Estimated by a model fitted to DFT

| formula | symmetry | system | method | remark | result |
|---|---|---|---|---|---|
| hexagonal GaN | - | Ca-on-Ga substitution with an interstitial Mn atom as its nearest neighbour | ML-predicted HSE06 | shallow levels aren't counted | +2/+1 charge-state transition energy above the VBM 1.23 eV |
| monoclinic HfO2 | P21/c | Ta_Hf-C_i complex | ML-estimated HSE06 | shallow levels aren't counted | -1/-2 ionization level above the VBM 4.91 eV |